Machine-learning estimates, not calculations

[surrogate HSE06] sinoite (Si2N2O), Mn interstitial and the Al_Si substitutional defect on neighbouring sites (remark: shallow levels aren't counted): ε(+2/+1) − E_V = 0.82 eV
[ML-HSE06] rutile SnO2 (space group P42/mnm), Mg_Sn-Zr_Sn complex (remark: shallow levels aren't counted): (-1/-2) level measured from the valence band maximum = 1.42 eV
[ML-predicted HSE06] molybdenite (MoS2) (space group P63/mmc), one C atom in an interstitial position next to one Li atom in place of a host Mo atom (remark: shallow levels aren't counted): transition level above valence band (+1/0) = 0.33 eV
[ML-HSE06] baddeleyite-type HfO2, Be on Hf's site next to S on O's site: binding energy of the complex formed via Be_Hf(0) + S_O(+6) → Be_Hf–S_O(+6) = 4.98 eV